| Formula | Functional | Remark | Hole barrier [eV] |
|---|---|---|---|
| cubic MgAl2O4(100) contacted by cubic TaC(100), fit 2 | ML-r²SCAN+rVV10 with HSE06 band edges | this method failed a lab check | 4.6 |
| monoclinic Al2Ge2O7(11-1) contacted by hexagonal TaSi2(10-10) | ML-r²SCAN+rVV10 with HSE06 band edges | this method failed a lab check | 4.7 |
| chalcopyrite AgInTe2(110) contacted by body-centered cubic Nb(110) | ML-r²SCAN+rVV10 with HSE06 band edges | this method failed a lab check | 0.9 |
| cubic CoO(100) contacted by L21 Co2MnSn(100) | ML-r²SCAN+rVV10 with HSE06 band edges | this method failed a lab check | 1.6 |
| anti-Ruddlesden-Popper Na4OI2(001) contacted by orthorhombic TiSi(210), fit 2 | ML-r²SCAN+rVV10 with HSE06 band edges | this method failed a lab check | 1.9 |
| Pm-3m YMg(110) on P4mm BaTiO3(100) | ML-r²SCAN+rVV10 with HSE06 band edges | this method failed a lab check | 3.2 |
| chalcopyrite AgGaTe2(110) contacted by cubic FeRh(100) | ML-r²SCAN+rVV10 with HSE06 band edges | this method failed a lab check | 0.6 |
| tetragonal AgTaF6(001) contacted by orthorhombic TaNi3(100) | ML-r²SCAN+rVV10 with HSE06 band edges | this method failed a lab check | 3.4 |
| α-GaGeTe(0001) contacted by face-centered cubic Ag(100) | ML-r²SCAN+rVV10 with HSE06 band edges | this method failed a lab check | 0.6 |
| cubic ZrO2(110) contacted by hexagonal Ho(10-10), fit 2 | ML-r²SCAN+rVV10 with HSE06 band edges | this method failed a lab check; 4f levels left out | 4.5 |
| cubic YNiBi(110) contacted by tetragonal Nb4O5(101) | ML-r²SCAN+rVV10 with HSE06 band edges | this method failed a lab check | 0.1 |
| orthorhombic Ba2PdF6(111) contacted by bcc Cr(100), fit 2 | ML-r²SCAN+rVV10 with HSE06 band edges | this method failed a lab check | 3.0 |
| trigonal SrZn2P2(0001) contacted by trigonal Ag2F(01-11) | ML-r²SCAN+rVV10 with HSE06 band edges | this method failed a lab check | 0.4 |
| cubic BAs(100) contacted by cubic Laves phase YPt2(110) | ML-r²SCAN+rVV10 with HSE06 band edges | this method failed a lab check | 0.4 |
| Fddd TiSi2(001) on C2/c SrSiO3(10-1) | ML-r²SCAN+rVV10 with HSE06 band edges | this method failed a lab check | 5.0 |
| cubic K2PtCl6(110) contacted by NaCl-type InTe(111) | ML-r²SCAN+rVV10 with HSE06 band edges | this method failed a lab check | 2.6 |